Approximate values from a learned model for known or invented materials

We ran ML-r2SCAN on Ca2UO4F4 (P-1, #2) (remark: without LO-TO splitting) and found that its top zone-centre optical mode is 1205 cm⁻¹.